CaCsBr₃ (No. 194)
functional: ML-r2SCAN+U+rVV10
transverse elastic wave velocity v_t: 1.49 km s⁻¹

Bi₅MgCsSe₉ (No. 12)
functional: ML-r2SCAN+rVV10
transverse elastic wave velocity v_t: 1.64 km s⁻¹

Fe₄VBa₂As₂O₂₂ (No. 2)
functional: ML-DFT (r2SCAN)
transverse elastic wave velocity v_t: 2.97 km s⁻¹

PtPdBa₆ (No. 163)
functional: ML-DFT (r2SCAN)
transverse elastic wave velocity v_t: 1.30 km s⁻¹

ZrNb (No. 62)
functional: ML-DFT (r2SCAN)
transverse elastic wave velocity v_t: 2.28 km s⁻¹

PdSO₃ (No. 11)
functional: ML-r2SCAN+rVV10
transverse elastic wave velocity v_t: 2.03 km s⁻¹

Ca4Lu2Mn3Cd6Cu3S18 (Imm2)
functional: ML-DFT (r2SCAN)
transverse elastic wave velocity v_t: 2.41 km s⁻¹

Ta₄GeSe₅ (No. 12)
functional: ML-DFT (r2SCAN)
transverse elastic wave velocity v_t: 2.21 km s⁻¹

SnIn₃Se₄ (No. 221)
functional: ML-DFT (r2SCAN)
transverse elastic wave velocity v_t: 1.76 km s⁻¹

PtAgW (No. 44)
functional: ML-DFT (r2SCAN)
transverse elastic wave velocity v_t: 2.29 km s⁻¹

Ni₆Mo₂Nb₃ (No. 65)
functional: ML-DFT (r2SCAN)
transverse elastic wave velocity v_t: 3.13 km s⁻¹

CuNi₃La₂Sb₄ (No. 115)
functional: ML-DFT (r2SCAN)
transverse elastic wave velocity v_t: 2.17 km s⁻¹

Pd₁₆Sn₂AlBe₁₄ZrBa₃ (No. 44)
functional: ML-DFT (r2SCAN)
transverse elastic wave velocity v_t: 2.34 km s⁻¹

Co₃Ga₆La₃Ge₇ (No. 215)
functional: ML-DFT (r2SCAN)
transverse elastic wave velocity v_t: 2.64 km s⁻¹

Hf₃Nb₃V₃Si₃Ni₇Ru₃ (No. 99)
functional: ML-DFT (r2SCAN)
transverse elastic wave velocity v_t: 3.22 km s⁻¹

Hf₂CaB₆ (No. 191)
functional: ML-DFT (r2SCAN)
transverse elastic wave velocity v_t: 5.09 km s⁻¹

Al₃PdBa (No. 107)
functional: ML-DFT (r2SCAN)
transverse elastic wave velocity v_t: 2.61 km s⁻¹

PdAg₂Ba₃Se₂F₆ (No. 129)
functional: ML-r2SCAN+rVV10
transverse elastic wave velocity v_t: 1.90 km s⁻¹

MoFe₂NaF₁₀ (No. 43)
functional: ML-r2SCAN+U
transverse elastic wave velocity v_t: 2.90 km s⁻¹

Rh₅Ga₈Al₉La₈ (No. 194)
functional: ML-DFT (r2SCAN)
transverse elastic wave velocity v_t: 2.77 km s⁻¹

AlInTeO₆ (No. 163)
functional: ML-r2SCAN+rVV10
transverse elastic wave velocity v_t: 3.94 km s⁻¹

ThAu2InAl (P4/nmm)
functional: ML-DFT (r2SCAN)
transverse elastic wave velocity v_t: 1.87 km s⁻¹

BaAg6In4 (P-6)
functional: ML-DFT (r2SCAN)
transverse elastic wave velocity v_t: 1.41 km s⁻¹

CrSnCa₂O₆ (No. 14)
functional: ML-DFT (r2SCAN)
transverse elastic wave velocity v_t: 4.30 km s⁻¹

HfTi6Fe5W (Imma)
functional: ML-DFT (r2SCAN)
transverse elastic wave velocity v_t: 2.90 km s⁻¹

Ba2AlGe2 (Ibam)
functional: ML-DFT (r2SCAN)
transverse elastic wave velocity v_t: 1.85 km s⁻¹

Y₄GePtSe₂ (No. 10)
functional: ML-r2SCAN+rVV10
transverse elastic wave velocity v_t: 2.49 km s⁻¹

Co₆Cr₅Sr₁₁C₈O₄₂ (No. 4)
functional: ML-r2SCAN+U
transverse elastic wave velocity v_t: 3.22 km s⁻¹

Mg₄RhNi₃Ca₂ (No. 115)
functional: ML-DFT (r2SCAN)
transverse elastic wave velocity v_t: 2.47 km s⁻¹

NiUGe (No. 189)
functional: ML-DFT (r2SCAN)
transverse elastic wave velocity v_t: 2.20 km s⁻¹

ZnVC₂N₃Cl₆ (No. 63)
functional: ML-r2SCAN+rVV10
transverse elastic wave velocity v_t: 1.73 km s⁻¹

Ag₁₂Cu₅Co₂Ga₄Ti₂ (No. 6)
functional: ML-DFT (r2SCAN)
transverse elastic wave velocity v_t: 1.97 km s⁻¹